According to ML-r2SCAN+rVV10, amorphous Ge27In5Te68 (remark: a learned potential made the glass) has a formation energy of 0.02 eV/atom.

According to ML-r2SCAN+rVV10, amorphous 30.5Al2O3–25.8Nb2O5–43.8TiO2 (mol%) (remark: a learned potential made the glass) has a formation energy of -3.10 eV/atom.

At the ML-r2SCAN level, amorphous Fe61B20Co19 (remark: a learned potential made the glass) shows a formation energy of 0.01 eV/atom.

At the ML-r2SCAN+rVV10 level, amorphous Hf9Ge13Se78 (remark: a learned potential made the glass) shows a formation energy of -0.29 eV/atom.